Output of a DFT surrogate for possibly hypothetical materials (not first-principles results).

Crystal	Symmetry	Theory	Interband ε_2 at 5 eV
La3Pd7Au2	#65	ML-r2SCAN	7.57
SrZn3Ge2	#12	ML-r2SCAN	6.06
Sc5IrPt2	#55	ML-r2SCAN	10.0
Rh3Zn7	#12	ML-r2SCAN	9.6
Sn2ZnGa	#123	ML-r2SCAN	1.62
La12Zn9Ga6Os2	#12	ML-r2SCAN	7.29
Sr2CoSiGe2	Ibam	ML-r2SCAN+rVV10	7.68
Sr4LaCd2Ag4Hg	#119	ML-r2SCAN	3.65